Machine-learning estimates, not calculations

Calculations on the Sb-Hf pair (Sb_Ga–Hf_Ga) in GaN with ML-HSE06 (remark: shallow levels aren't counted) yield a (2+/+) thermodynamic transition level above the valence band edge of 2.96 eV.
With ML-estimated HSE06, we obtain for migration of the Ta interstitial in GaP (q = +4) a migration barrier of 2.2 eV.